# Approximate values from a learned model (not simulated directly)

- Co3Ru on amorphous HfO2 with 4.5 O/nm² between them: ML-r²SCAN (remark: a learned potential made the glass) work of separation W$_{sep}$ without relaxation 2.5 J m-2
- interface between Nb$_3$Sr and a-SiO$_2$: ML-r²SCAN (remark: a learned potential made the glass) work of separation W$_{sep}$ without relaxation 2.3 J m-2
- interface between largely disordered Ni$_3$Zr and a-HfO$_2$: ML-r²SCAN (remark: a learned potential made the glass) work of separation W$_{sep}$ without relaxation 3.5 J m-2
- interface between Ti$_3$Fe and a-HfSiO$_4$: ML-r²SCAN (remark: a learned potential made the glass) work of separation W$_{sep}$ without relaxation 2.9 J m-2
- interface between SnAg and a-SiO$_2$: ML-r²SCAN (remark: a learned potential made the glass) work of separation W$_{sep}$ without relaxation 0.0 J m-2
- crystalline BaCrN2 on amorphous ZrO2: ML-r²SCAN (remark: a learned potential made the glass) work of separation W$_{sep}$ without relaxation 2.3 J m-2
- interface between crystalline Pt$_3$W and a-HfO$_2$: ML-r²SCAN (remark: a learned potential made the glass) work of separation W$_{sep}$ without relaxation 2.4 J m-2
- interface between crystalline Cd and a-HfO$_2$: ML-r²SCAN (remark: a learned potential made the glass) work of separation W$_{sep}$ without relaxation 0.4 J m-2
- Cu3V on amorphous SiO2: ML-r²SCAN (remark: a learned potential made the glass) work of separation W$_{sep}$ without relaxation 0.5 J m-2
- largely disordered La3Mg on amorphous HfSiO4: ML-r²SCAN (remark: a learned potential made the glass) work of separation W$_{sep}$ without relaxation 3.0 J m-2
- PtZn on amorphous HfSiO4: ML-r²SCAN (remark: a learned potential made the glass) work of separation W$_{sep}$ without relaxation 0.8 J m-2
- interface between HfMn and a-HfO$_2$: ML-r²SCAN (remark: a learned potential made the glass) work of separation W$_{sep}$ without relaxation 3.6 J m-2
- crystalline MoNbN2 on amorphous ZrO2 with 2 O/nm² between them: ML-r²SCAN (remark: a learned potential made the glass) work of separation W$_{sep}$ without relaxation 3.7 J m-2
- interface between AlMo and a-HfO$_2$, interfacial oxygen 4.5 nm⁻²: ML-r²SCAN (remark: a learned potential made the glass) work of separation W$_{sep}$ without relaxation 3.1 J m-2
- crystalline W3Pt on amorphous Al2O3: ML-r²SCAN (remark: a learned potential made the glass) work of separation W$_{sep}$ without relaxation 2.5 J m-2
- interface between Sr$_3$Ba and a-ZrO$_2$: ML-r²SCAN (remark: a learned potential made the glass) work of separation W$_{sep}$ without relaxation 3.0 J m-2
- interface between Ga$_3$Ag and a-Al$_2$O$_3$: ML-r²SCAN (remark: a learned potential made the glass) work of separation W$_{sep}$ without relaxation 0.6 J m-2
- interface between crystalline Rh and a-ZrO$_2$, interfacial oxygen 2 nm⁻²: ML-r²SCAN (remark: a learned potential made the glass) work of separation W$_{sep}$ without relaxation 1.8 J m-2
- crystalline WPtN2 on amorphous HfO2: ML-r²SCAN (remark: a learned potential made the glass) work of separation W$_{sep}$ without relaxation 1.9 J m-2
- interface between WPt$_3$ and a-HfSiO$_4$: ML-r²SCAN (remark: a learned potential made the glass) work of separation W$_{sep}$ without relaxation 0.9 J m-2
- interface between crystalline MoCdN$_2$ and a-HfO$_2$, interfacial oxygen 7 nm⁻²: ML-r²SCAN (remark: a learned potential made the glass) work of separation W$_{sep}$ without relaxation 3.4 J m-2
- interface between crystalline CuNi and a-HfO$_2$, interfacial oxygen 4.5 nm⁻²: ML-r²SCAN (remark: a learned potential made the glass) work of separation W$_{sep}$ without relaxation 2.3 J m-2
- interface between crystalline PtHf and a-HfO$_2$, interfacial oxygen 4.5 nm⁻²: ML-r²SCAN (remark: a learned potential made the glass) work of separation W$_{sep}$ without relaxation 4.2 J m-2
- Pd3Y on amorphous Al2O3 with 7 O/nm² between them: ML-r²SCAN (remark: a learned potential made the glass) work of separation W$_{sep}$ without relaxation 3.2 J m-2